Surrogate-model predictions

Within ML-predicted r2SCAN, Ba in interstitial configuration with charge +2 in 3C-SiC is found to have a migration barrier of 2.34 eV. Zr in interstitial configuration in charge state 0 in SiO2 (α-quartz) was studied in ML-predicted r2SCAN, where its migration barrier equals 0.88 eV. Lu on interstitial sites carrying total charge +1 in MgO (rock-salt) was studied in ML-HSE06, where its diffusion barrier equals 1.38 eV. Ag interstitial, q = +2 in hexagonal La2O3 was studied in ML-predicted r2SCAN, where its kinetic barrier to long-range diffusion equals 1.08 eV. Within ML-estimated r2SCAN, Cd(i) carrying total charge +2 in Si3N4 (β-phase) is found to have a rate-limiting migration barrier of 0.04 eV. Ba interstitial, q = +2 in BN (zinc-blende) was studied in estimated r2SCAN, where its energy barrier for diffusion (excluding formation) equals 2.3 eV. Fe_int in the +2 charge state in rutile TiO2 was studied in ML-estimated r2SCAN, where its activation energy for migration equals 1.45 eV. Cl_int^+1 in Y2O3 (space group Ia-3) (bixbyite) was studied in ML-estimated HSE06, where its hopping barrier for long-range diffusion equals 1.78 eV. Within surrogate HSE06, the Se_O-V_O pair in the +2 charge state in monoclinic HfO2 is found to have a migration energy of 2.77 eV. Fe(i) with charge +1 in zinc-blende ZnSe was studied in ML-HSE06, where its migration barrier equals 0.38 eV. Interstitial As atoms [+1] in Sc2O3 (bixbyite) was studied in estimated r2SCAN, where its migration enthalpy equals 1.32 eV. Migration of interstitial Ni in Si (space group Fd-3m) (diamond-cubic, charge +1) was studied in estimated r2SCAN, where its hopping barrier for long-range diffusion equals 0.19 eV. Within ML-predicted r2SCAN, the -2 state of diffusing C interstitials in zircon, ZrSiO4 is found to have a rate-limiting migration barrier of 1.48 eV. Within ML-estimated r2SCAN, O migration by the vacancy mechanism in Ti (space group P63/mmc) (hcp, on Ti's site, paired with a vacancy of Ti) is found to have a migration barrier of 1.11 eV. The Ba_Ti-V_Ti pair in rock-salt TiC was studied in surrogate r2SCAN, where its rate-limiting migration barrier equals 5.2 eV. Within estimated r2SCAN, Mo migration by the vacancy mechanism in ZnTe (space group F-43m) (zinc-blende, on Zn's site, paired with a vacancy of Zn, charge -2) is found to have an activation energy for migration of 1.48 eV. Interstitial molybdenum diffusion in HfSiO4 (space group I41/amd) (zircon-type, charge +4) was studied in estimated r2SCAN, where its diffusion barrier equals 1.17 eV. Within ML-predicted r2SCAN, F substituting C and migrating via a C vacancy in TaC (space group Fm-3m) (rock-salt) is found to have a rate-limiting migration barrier of 2.97 eV. Ti migration by the interstitial mechanism in BeO (space group P63mc) (wurtzite, charge 0) was studied in ML-predicted r2SCAN, where its activation energy for migration equals 1.23 eV. The +4 state of Zr_i in GaN (wurtzite) was studied in surrogate r2SCAN, where its migration barrier equals 1.64 eV. Within estimated r2SCAN, diffusing N interstitials, q = +5 in monoclinic ZrO2 is found to have a migration barrier of 1.61 eV. Ta in interstitial configuration carrying total charge +2 in ZnS (space group F-43m) (zinc-blende) was studied in ML-predicted r2SCAN, where its migration barrier equals 1.01 eV. Interstitial Br atoms in the -1 charge state in WS2 (space group P63/mmc) (bulk 2H) was studied in ML-predicted HSE06, where its migration barrier equals 1.04 eV. Ta_Pt + V_Pt complex in Pt (fcc) was studied in ML-predicted r2SCAN, where its migration energy equals 1.4 eV.